Properties predicted by machine learning for real and hypothetical materials (not calculations):

Calculations on Ca2AuAl5 [Cmcm] with ML-DFT-r2SCAN yield a unscreened plasma energy of free electrons of 3.7 eV. Calculations on Nd3Eu6B18Ir8Rh16 [P-4m2] with ML-DFT-r2SCAN yield a unscreened plasma energy of free electrons of 2.2 eV. Calculations on Ca5Mg4Os4 [I4/m] with ML-DFT-r2SCAN yield a unscreened plasma energy of free electrons of 2.6 eV. Calculations on Li3Mg6Zn10Cu2Ag [R3] with ML-DFT-r2SCAN yield a unscreened plasma energy of free electrons of 6.1 eV. Calculations on CaMgGa [P-62m] with ML-DFT-r2SCAN yield a unscreened plasma energy of free electrons of 3.9 eV. Calculations on CeV2Pt20 [Fd-3m] with ML-DFT-r2SCAN yield a unscreened plasma energy of free electrons of 3.7 eV. With ML-DFT-r2SCAN, we obtain for HfFeAl [P-62m] a unscreened plasma energy of free electrons of 2.4 eV. Calculations on YCoPd2Ga4 [R-3m] with ML-DFT-r2SCAN yield a unscreened plasma energy of free electrons of 3.8 eV. With ML-DFT-r2SCAN, we obtain for Zr3Cu2In4 [C2/m] a unscreened plasma energy of free electrons of 3.0 eV. With ML-DFT-r2SCAN, we obtain for YbAuPb [P6_3/mmc] a unscreened plasma energy of free electrons of 4.1 eV. With ML-DFT-r2SCAN, we obtain for Ca2Au2Pd3 [C2/m] a unscreened plasma energy of free electrons of 4.2 eV. With ML-DFT-r2SCAN, we obtain for BaPtIn [P-62m] a unscreened plasma energy of free electrons of 3.4 eV. Calculations on Ta2Al2Cr7Ru [Amm2] with ML-DFT-r2SCAN yield a unscreened plasma energy of free electrons of 2.1 eV. With ML-DFT-r2SCAN, we obtain for LaY7Cr8Cu7NiGe16 [I-4m2] a unscreened plasma energy of free electrons of 2.1 eV. Calculations on Zn3HfS4 [P-43m] with ML-r2SCAN+rVV10 yield a unscreened plasma energy of free electrons of 2.1 eV. With ML-DFT-r2SCAN, we obtain for Nb3CuC [Pm-3m] a unscreened plasma energy of free electrons of 3.4 eV. With ML-DFT-r2SCAN, we obtain for LiHg2 [P6/mmm] a unscreened plasma energy of free electrons of 7.3 eV. Calculations on Cu2HfRh4Ga [C2/m] with ML-DFT-r2SCAN yield a unscreened plasma energy of free electrons of 4.0 eV. Calculations on MnNi4 [P-3] with ML-DFT-r2SCAN yield a unscreened plasma energy of free electrons of 5.3 eV. With ML-DFT-r2SCAN, we obtain for SrSn2In2 [P4/nmm] a unscreened plasma energy of free electrons of 5.1 eV. With ML-DFT-r2SCAN, we obtain for BaCu9Ge4 [R-3] a unscreened plasma energy of free electrons of 3.3 eV. Calculations on Cd2Sn2Sb3N [P1] with ML-r2SCAN+rVV10 yield a unscreened plasma energy of free electrons of 1.3 eV. Calculations on Y2Ni3Rh [R-3m] with ML-DFT-r2SCAN yield a unscreened plasma energy of free electrons of 3.7 eV. With ML-DFT-r2SCAN, we obtain for La2Cu3Sn2 [C2/m] a unscreened plasma energy of free electrons of 3.2 eV.